Surrogate-model predictions

According to estimated r²SCAN+rVV10, W (110) (Im3̄m) covered by tetragonal Nb₃B₂ (110) has a W_sep of 7 J m-2.

At the estimated r²SCAN+rVV10 level, Sr (001) on top of Zr-terminated orthorhombic perovskite-structured CaZrO₃ (010) (remark: this method failed a lab check: a work of adhesion's change between two substrates) shows a W_sep of 1.2 J m-2.

According to estimated r²SCAN+rVV10, orthorhombic GaO₂H (100) covered by tetragonal Mo₅Si₃ (110) (remark: this method failed a lab check: work of separation) has a W_sep of 1.3 J m-2.

At the estimated r²SCAN+rVV10 level, cubic ZnS (110) covered by orthorhombic SrTa₂O₆ (100) shows a W_sep of 1 J m-2.

According to estimated r²SCAN+rVV10, cubic PbS (111) covered by cubic MgAg (110) (remark: this method failed a lab check: work of separation) has a W_sep of 0.5 J m-2.

According to estimated r²SCAN+rVV10, Pnma Ru4Si3(001) on Fm-3m NaCl(100) (remark: this method failed a lab check: work of separation) has a W_sep of 0.6 J m-2.

According to estimated r²SCAN+rVV10, hexagonal Er (0001) covered by tetragonal MoO₂ (100) has a W_sep of 4.4 J m-2.

According to estimated r²SCAN+rVV10, I41/amd Mo2N(100) on P63/mcm Zr5Si3(10-10) has a W_sep of 3.7 J m-2.

At the estimated r²SCAN+rVV10 level, Pm-3n W(110) on Pbcn Mo2C(010) shows a W_sep of 5.5 J m-2.

At the estimated r²SCAN+rVV10 level, cubic YPo (100) covered by cubic YIr₂ (111) shows a W_sep of 1.7 J m-2.

At the estimated r²SCAN+rVV10 level, tetragonal W₂B (211) covered by hexagonal Er (0001) shows a W_sep of 4 J m-2.

At the estimated r²SCAN+rVV10 level, P63/mmc AlTi4N3(0001) on R-3m RbPrSe2(0001) (remark: this method failed a lab check: work of separation) shows a W_sep of 0.6 J m-2.

According to estimated r²SCAN+rVV10, tetragonal Th₂N₂Te (103) covered by cubic TiN (100) (remark: this method failed a lab check: work of separation) has a W_sep of 1.1 J m-2.

At the estimated r²SCAN+rVV10 level, orthorhombic VB (111) covered by orthorhombic Nb₂C (100) shows a W_sep of 3.6 J m-2.

At the estimated r²SCAN+rVV10 level, tetragonal BaS₃ (100) covered by rhombohedral RbErS₂ (0001) shows a W_sep of 0.5 J m-2.

According to estimated r²SCAN+rVV10, Mg (0001) on top of berlinite-structured GaPO₄ (011̄2) (remark: this method failed a lab check: a work of adhesion's change between two substrates) has a W_sep of 1.5 J m-2.

According to estimated r²SCAN+rVV10, Pd (111) on top of antifluorite-structured Li₂O (110) (remark: this method failed a lab check: a work of adhesion's change between two substrates) has a W_sep of 1.4 J m-2.

At the estimated r²SCAN+rVV10 level, tetragonal NdOBr (001) covered by tetragonal TaO₂ (100) (remark: this method failed a lab check: work of separation) shows a W_sep of 0.3 J m-2.

According to estimated r²SCAN+rVV10, I4/m Ti4O5(100) on P-6m2 MoP(0001) has a W_sep of 3.5 J m-2.

According to estimated r²SCAN+rVV10, cubic HfC (100) covered by tetragonal TiAl (101) has a W_sep of 2.5 J m-2.

According to estimated r²SCAN+rVV10, rhombohedral Ti₅Al₂C₃ (0001) covered by hexagonal Ta₃AlC₂ (0001) has a W_sep of 5.4 J m-2.

According to estimated r²SCAN+rVV10, tetragonal Sr₂ZnN₂ (001) covered by cubic Nb (100) (remark: this method failed a lab check: work of separation) has a W_sep of 2.3 J m-2.

At the estimated r²SCAN+rVV10 level, Pm-3m NbRh3(111) on P6/mmm YSi2(10-10) shows a W_sep of 3.9 J m-2.

At the estimated r²SCAN+rVV10 level, cubic YPtSb (110) covered by orthorhombic Ir₂Si (010) (remark: this method failed a lab check: work of separation) shows a W_sep of 2.9 J m-2.

According to estimated r²SCAN+rVV10, cubic La (111) covered by hexagonal Ti₂GaN (0001) has a W_sep of 2.9 J m-2.

According to estimated r²SCAN+rVV10, P42/mnm RuO2(101) on Cmmm Ta5B6(010) has a W_sep of 3.7 J m-2.

According to estimated r²SCAN+rVV10, P21/m Nb2Se3(10-1) on P-3m1 PtSe2(0001) has a W_sep of 0.3 J m-2.

According to estimated r²SCAN+rVV10, tetragonal AgAlSe₂ (110) covered by tetragonal MgGeAs₂ (110) has a W_sep of 1.2 J m-2.

At the estimated r²SCAN+rVV10 level, cubic Ta (111) covered by cubic LaNi₂ (111) shows a W_sep of 3.4 J m-2.

At the estimated r²SCAN+rVV10 level, monoclinic Sr₂B₂O₅ (100) covered by hexagonal Ti₂AlN (0001) (remark: this method failed a lab check: work of separation) shows a W_sep of 1 J m-2.

According to estimated r²SCAN+rVV10, cubic Rb₂Se (111) covered by cubic ScAl₃ (111) (remark: this method failed a lab check: work of separation) has a W_sep of 0.6 J m-2.

At the estimated r²SCAN+rVV10 level, Pm-3m ScRh3(100) on Cmc21 Sr2Nb2O7(010) (remark: this method failed a lab check: work of separation) shows a W_sep of 1.5 J m-2.